* GaCo3Ba6O12 (C2, monoclinic): ML-r2SCAN+U hole mass 13 m_e
* Mg3PbK4Br12 (R-3m, rhombohedral): ML-DFT-r2SCAN hole mass 2.1 m_e
* TlKI2 (P4/mmm, tetragonal): ML-r2SCAN+rVV10 hole mass 0.4 m_e
* KAsBiH (P3m1): ML-r2SCAN+rVV10 hole mass 0.3 m_e
* C14H9NOS (P21, monoclinic): ML-r2SCAN+rVV10 hole mass 7 m_e
* GaNa3SiO5 (Cc, monoclinic): ML-DFT-r2SCAN hole mass 11 m_e
* FrPO2F2 (P-1, triclinic): ML-DFT-r2SCAN hole mass 17 m_e
* LuCuIO6 (C2): ML-DFT-r2SCAN hole mass 13 m_e